Estimates, from a fitted model

Fe2.6Au1.4 / ML-estimated elastic modulus / 120 GPa